Neural-network predictions for known or invented materials (not first-principles results).

ML-r2SCAN with HSE06 band edges run on Ag₂InGaO₄ (space group I-4), Mn(Ga) (remark: further charges may be stable) finished: (+/0) donor level above the valence band = 0.87 eV
ML-DD-RSH-CAM run on CaSb2O6 (space group P-31m), Te on Sb's site (remark: further charges may be stable) finished: (+/0) donor level above the valence band = 5.32 eV
ML-HSE06 run on MgCdO2 (space group R-3m), O vacancy (remark: further charges may be stable) finished: (+/0) donor level above the valence band = 2.38 eV
ML-r2SCAN with HSE06 band edges run on La₂O₃ (space group Ia-3), Vac(O) (remark: further charges may be stable) finished: (+/0) donor level above the valence band = 4.15 eV
ML-DD-RSH-CAM run on CsScCdTe₃ (space group Cmcm), Cd(Sc) (remark: further charges may be stable) finished: (+/0) donor level above the valence band = 0.18 eV
ML-HSE06 run on In₂SiS (space group I-42d), S(In) (remark: further charges may be stable) finished: (+/0) donor level above the valence band = 0.27 eV
ML-DD-RSH-CAM run on Ba₄Sn₃O₁₀ (space group C2/c), Vac(O) (remark: further charges may be stable) finished: (+/0) donor level above the valence band = 3.82 eV
ML-DD-RSH-CAM run on BaVO2(TeO3)F (space group Pbca), F on O's site (remark: further charges may be stable) finished: (+/0) donor level above the valence band = 2.80 eV
ML-r2SCAN with HSE06 band edges run on CdTe (space group R3m), Vac(Te) (remark: further charges may be stable) finished: (+/0) donor level above the valence band = 0.79 eV
ML-HSE06 run on AgInO2 (space group R-3m), Cl on O's site (remark: further charges may be stable) finished: (+/0) donor level above the valence band = 1.53 eV
ML-r2SCAN with HSE06 band edges run on TiO2 (space group P42/mnm), F on O's site (remark: further charges may be stable) finished: (+/0) donor level above the valence band = 3.18 eV
ML-r2SCAN+rVV10 with HSE06 band edges run on GeSe (space group Pnma), Sb(Ge) (remark: further charges may be stable) finished: (+/0) donor level above the valence band = 1.20 eV
ML-HSE06 run on MgSnAsP (space group I2₁2₁2₁), Nb(Sn) (remark: further charges may be stable) finished: (+/0) donor level above the valence band = 0.70 eV
ML-DD-RSH-CAM run on topaz-type Al₂GeO₄F₂, F(O) (remark: further charges may be stable) finished: (+/0) donor level above the valence band = 6.89 eV
ML-HSE06 run on Li₃PO₄ (space group I-43m), Te(O) (remark: further charges may be stable) finished: (+/0) donor level above the valence band = 2.03 eV
ML-DD-RSH-CAM run on Hf₃Ni₄Bi₄ (space group I-42m), Hᵢ (remark: further charges may be stable) finished: (+/0) donor level above the valence band = 0.43 eV
ML-r2SCAN with HSE06 band edges run on LaTaO₄ (space group C2/c), H(O) (remark: further charges may be stable) finished: (+/0) donor level above the valence band = 4.39 eV
ML-r2SCAN with HSE06 band edges run on PtGeSb (space group Pbca), Hᵢ (remark: further charges may be stable) finished: (+/0) donor level above the valence band = 0.22 eV
ML-r2SCAN with HSE06 band edges run on Ba₃Sr₄O₇ (space group Immm), Sc(Sr) (remark: further charges may be stable) finished: (+/0) donor level above the valence band = 3.83 eV
ML-r2SCAN with HSE06 band edges run on LiZn₂AlS₄ (space group Pmn2₁), Znᵢ (remark: further charges may be stable) finished: (+/0) donor level above the valence band = 2.74 eV
ML-HSE06 run on CsGaS₂ (space group Iba2), Vac(S) (remark: further charges may be stable) finished: (+/0) donor level above the valence band = 1.51 eV
ML-HSE06 run on CaMoO₄ (space group I4₁/a), F(O) (remark: further charges may be stable) finished: (+/0) donor level above the valence band = 3.53 eV
ML-r2SCAN with HSE06 band edges run on LiRbO (space group I4/mmm), Mg(Rb) (remark: further charges may be stable) finished: (+/0) donor level above the valence band = 3.51 eV